These calculated values have been blurred a little, so none is exact.

With approximate DFT-r2SCAN, the migration energy barrier along the [0 0 1] direction for diffusion of interstitial silicon in GeO2 (#136, rutile, 4+ charge state) is about 1.0 eV.
What does approximate DFT-r2SCAN give for the migration energy for two-dimensional diffusion in the (0 0 1) plane of diffusion of the Ca_{La}-V_{La} complex in La2O3 (#164, hexagonal, 4- charge state) (remark: The guest and the vacancy have formal charges of one sign, so they may repel, and be kept together only by the definition)? 1.38 eV.
According to approximate DFT-HSE06, the migration energy barrier along the [0 0 1] direction for Sb migration by the interstitial mechanism in SnO2 (P42/mnm, rutile, charge +5) (remark: In r2SCAN a form with the displaced host atom further from the guest, or the host further rearranged, lies up to 0.4 eV below the lowest compact form) equals 2.24 eV.
The approximate DFT-r2SCAN prediction for the migration barrier for 3D diffusion of Al migration by the vacancy mechanism in Sc2O3 (Ia-3, bixbyite, on Sc's site, paired with a vacancy of Sc, charge -3) is about 1.56 eV.
